ML estimates (not first-principles results).

β-Al0.5Ga1.5O3/β-Al1.25In0.25Ga0.5O3 on β-Al0.25Ga1.75O3(−201) by an ML model of a dielectric-dependent hybrid with spin–orbit coupling (remark: this method failed a lab check) -> ΔE<sub>c</sub> (β-Al<sub>1.25</sub>In<sub>0.25</sub>Ga<sub>0.5</sub>O<sub>3</sub> relative to β-Al<sub>0.5</sub>Ga<sub>1.5</sub>O<sub>3</sub>) 0.4 eV
Ba<sub>0.5</sub>Pb<sub>0.5</sub>SnO<sub>3</sub>/CaHf<sub>0.75</sub>Ge<sub>0.25</sub>O<sub>3</sub> heterojunction (substrate: GdScO<sub>3</sub>(001)) by an ML model of a dielectric-dependent hybrid with spin–orbit coupling (remark: this method failed a lab check) -> ΔE<sub>c</sub> (CaHf<sub>0.75</sub>Ge<sub>0.25</sub>O<sub>3</sub> relative to Ba<sub>0.5</sub>Pb<sub>0.5</sub>SnO<sub>3</sub>) 3.0 eV